# Output of a DFT surrogate (not first-principles results)

At the ML-HSE06 + spin-orbit coupling level, the InP/In0.875Ga0.125As0.5625Sb0.4375 heterojunction on AlAs0.25Sb0.75(001) (remark: this method failed a lab check) shows a conduction-band edge of In0.875Ga0.125As0.5625Sb0.4375 above that of InP of -0.21 eV.
At the ML-r²SCAN+rVV10 level, Ba2Ca9Al2Te11Se3 in C2/c shows an elastic shear modulus of 21.6 GPa.
At the ML-r2SCAN meta-GGA level, F3NbO3Sn (0001) in R3m, #160 shows an E_surf of 0.42 J/m^2.
At the ML-r2SCAN meta-GGA level, AsSn (110) in I4mm, #107 shows an electron work function of 4.38 eV.
According to ML-r²SCAN+U, MnO4Ti2 (010) in Fdd2, #43 has an ionization potential of 4.38 eV.
At the ML-r²SCAN+rVV10 level, Fd-3m ScNi2(111) on R3m InSe(0001) (remark: this method failed a lab check) shows a work of separation of 1.92 J/m^2.
At the ML-r²SCAN+rVV10 level, Pb(001) on HfC(110) (rock salt structure) (remark: this method failed a lab check) shows a work of separation of 2.21 J/m^2.
At the ML-r²SCAN+rVV10 with HSE06 band edges level, the interface between Pt(111) and Y2Si2O7(111) shows an Ec − EF at the interface of 3.35 eV.
According to ML-r²SCAN+rVV10, amorphous Au57Si17Sc15Al11 oxynitride with 47% N (remark: a learned potential made the glass) has a formation energy relative to the pure elements of -1.51 eV atom⁻¹.
At the ML-HSE06 hybrid DFT level, interstitial Cu in AlF3 in Pm-3m (remark: further charges may be stable) shows a (1+/0) charge transition level above the VBM of 8.06 eV.
According to ML-r2SCAN meta-GGA, Co and Zn on each other's sites in ZnCoGe in P4/nmm (charge: 0) has a formation energy of a pair of neighbouring anti-site defects of 1.18 eV.
According to ML-r²SCAN+rVV10, amorphous P36Si45C19 at 2.195 g/cm³ (remark: a learned potential made the glass) has a Young's modulus of 106 GPa.
According to ML-r²SCAN+U, ZrFe2O4 in Fd-3m (at 300 K) has a κ_lat without phonon-isotope scattering of 6.8 W/mK.
At the ML-r2SCAN meta-GGA level, glassy Co58Fe31Nb11 (remark: a learned potential made the glass) shows a formation energy relative to the pure elements of 0.08 eV atom⁻¹.
At the ML-r²SCAN on a learned potential's paths level, Nb_i diffusion in Al2Cr3Mn3Nb3V in I4/mmm, #139 (path: the easiest) shows an Em of 0.55 eV.
According to ML-r2SCAN meta-GGA, Cs3Fe2S4Se3V2 in Cc, #9 has a hole effective mass of 9.4 m_0.
According to ML-HSE06 on a learned potential's paths, vacancy-mediated oxygen self-diffusion in YAP (AlO3Y) (ion charge: -2, path: the easiest) has an Em of 0.63 eV.
According to ML-r2SCAN meta-GGA, YGa2 on c-BN(001) has an interfacial energy σ of 3.54 J/m^2.
According to ML-r²SCAN+U, FeLiO6Si2 (31-2) in C2/c, #15 (from the bulk band edges) has an ionization potential of 8.01 eV.
According to ML-r2SCAN meta-GGA, the interface between Sc5Si3 and Si(110), with interfacial Bi has an interfacial energy σ of 0.82 J/m^2.
According to ML-r²SCAN+rVV10, Pbcn AlTaO4(010) on P21/c NdPO4(001) (remark: this method failed a lab check) has a work of separation of 1.19 J/m^2.
According to ML-r²SCAN+rVV10, the BaAg2(112)/SrF2(110) interface, fit 2 (remark: this method failed a lab check) has a work of separation of 0.66 J/m^2.
According to ML-r²SCAN+D3, Ge32Si15Te43Se10 glass (remark: a learned potential made the glass) has an energy of formation (E_form) of 0.02 eV atom⁻¹.
At the ML-r²SCAN with HSE06 band edges level, Ti3SiC2 on AlGaN2(10-10) (remark: this method failed a lab check) shows an Ec − EF at the interface of 1.57 eV.
At the ML-r²SCAN+rVV10 with HSE06 band edges level, GeSb2Te4(0001) covered by CaSb2O6(10-11) shows a valence-band edge of CaSb2O6 above that of GeSb2Te4 of -3.61 eV.
According to ML-r2SCAN meta-GGA, Au4LaPd (10-10) in P-6m2, #187 has an E_surf of 1.00 J/m^2.
At the ML-r²SCAN with HSE06 band edges level, the interface between Zr2Cu and AlGaN2(10-10) (remark: this method failed a lab check) shows an Ec − EF at the interface of 1.49 eV.
At the ML-r²SCAN with HSE06 band edges level, the interface between TiRu and In2AsP(001) (remark: this method failed a lab check) shows an Ec − EF at the interface of -0.06 eV.
According to ML-r²SCAN and HSE06, C17H15N3 in P-1, #2 has an optical dielectric constant of 3.07.
According to ML-r2SCAN meta-GGA, Al11Rb in I41/amd, #141 has a predicted E_gap of 0.00 eV.
At the ML-r²SCAN+rVV10 with HSE06 band edges level, InP(110) covered by ScAlO3(001) shows a valence-band edge of ScAlO3 above that of InP of -2.60 eV.
At the ML-r²SCAN+rVV10 with HSE06 band edges level, a VB2(10-11)/BaWO4(001) stack (remark: this method failed a lab check) shows an Ec − EF at the interface of 1.74 eV.